RbK2TcO4 (I-42m), (312) surface, from the bulk band edges / ML-r2SCAN+rVV10 / ionization energy: 2.30 eV
Ga4 O9 Sr3 (R32), neutral Sr vacancy defect, under strontium-rich conditions / ML-r2SCAN+U / formation energy: 9.66 eV
a-SiO2/(Pr,Ho)Ox/a-HfO2 (Pr:Ho = 75:25 in the interlayer) / ML-r2SCAN (remark: a learned potential made the glass; this method failed a lab check; the HfO2 is largely crystalline) / Vt shift: -0.552 V
As2 Ba2 Mg1 (P1) / ML-r2SCAN+rVV10 (remark: without LO-TO splitting) / highest Γ-point phonon frequency: 261 cm-1
BaMgBiF (P4/nmm) / ML-HSE06 / estimated band gap: 1.49 eV
Al14 Ni21 Ti2 V2 Zn5 (P3m1) / ML-r2SCAN / unscreened plasma frequency: 2.73 eV
Au1 La5 Sb4(100) (I4/mmm) / an ML model of the study of adsorption in HSE06 (starting from r2SCAN's structures) / HSE06 adsorption energy of CO: -1.02 eV
amorphous Hf57Mg32Ti11 oxide / ML-r2SCAN with HSE06's shift (remark: a learned potential made the glass; this method failed a lab check) / estimated optical band gap Eg from the Tauc plot: 4.44 eV